Answer: the room-temperature ML-estimated formation enthalpy of N<sub>3</sub>Ti<sub>2</sub> is -1.64 eV per atom.
Answer: the room-temperature ML-estimated formation enthalpy of Bi<sub>2</sub>O<sub>15</sub>S<sub>4</sub> (P-1) is -1.39 eV per atom.
Answer: the room-temperature ML-estimated formation enthalpy of scandium(III) selenide is -1.96 eV per atom.
Answer: the room-temperature ML-estimated formation enthalpy of Er3FeBr11 is -1.76 eV per atom.
Answer: the room-temperature ML-estimated formation enthalpy of LaGa3F12 is -3.34 eV per atom.
Answer: the room-temperature ML-estimated formation enthalpy of Cu<sub>0.95</sub>Ag<sub>0.05</sub>AsO<sub>5.5</sub>H<sub>4</sub> is -1.11 eV per atom.
Answer: the room-temperature ML-estimated formation enthalpy of NO<sub>6</sub>RbW is -1.35 eV per atom.